ML estimates for possibly hypothetical materials

ML-r²SCAN run on PtRh2Ti (P4/mmm, No. 123) finished: formation energy = -0.82 eV/atom
ML-r²SCAN run on interface between AuCr and a-HfO2 (remark: a learned potential made the glass; this method failed a lab check) finished: effective metal work function = 4.22 eV
ML-r2SCAN+rVV10 with HSE06 band edges run on RuB2 (110) on top of Ge (100) (remark: this method failed a lab check) finished: electron Schottky barrier = 0.61 eV
an ML model of a learned potential run on melt-quenched amorphous As39Ge10Sb28Se23 finished: density ρ = 5.13 g cm⁻³
ML-RPBE run on ZrSc6Pd6 (R-3), (10-11) surface finished: E_ads(O) from RPBE = -2.78 eV
ML-r²SCAN run on CdMn3O4S24Sn8Sr8 (I-4, No. 82) finished: compression modulus = 42.9 GPa
ML-r²SCAN run on Al4Ba4O12Zr (P2_1/c, No. 14) (remark: without LO-TO splitting) finished: highest-frequency Γ mode without LO–TO splitting = 892 cm^-1
ML-r²SCAN run on copper containing dissolved titanium at 500 kelvin finished: ΔG_seg (bulk → GB) = -0.45 eV
ML-r2SCAN+rVV10 with HSE06 band edges run on TiAl (101) in contact with Ca-terminated CaSnO3 (010) finished: electron Schottky barrier = -0.05 eV
ML-r²SCAN run on CuLa3Ru2 (P4/mmm, No. 123) finished: shear modulus = 21.5 GPa
ML-r2SCAN+U run on Al2Br6MnO2S (R3, No. 146), calculated at 300 K finished: lattice thermal conductivity κ_l in the absence of isotopic disorder = 1.15 W m⁻¹ K⁻¹
ML-r2SCAN+rVV10 with HSE06 band edges run on PtSi (100) on top of WS2 (0001) (remark: this method failed a lab check) finished: electron Schottky barrier = 0.65 eV
ML-r2SCAN+U+rVV10 run on Cl12Cu6FeNi2 (I-42m, No. 121) finished: hole mass = 4.4 m_0
ML-r2SCAN+rVV10 run on Ag2CdBiO4 (I-42m) finished: orientation-averaged linear expansion coefficient α(300 K) = 6.5 ppm/°C
ML-r²SCAN run on Os3Zr on amorphous SiO2 (remark: a learned potential made the glass; this method failed a lab check) finished: effective metal work function = 3.98 eV
ML-r²SCAN run on interface between Rh3Fe and a-ZrO2 (remark: a learned potential made the glass; this method failed a lab check) finished: effective metal work function = 4.66 eV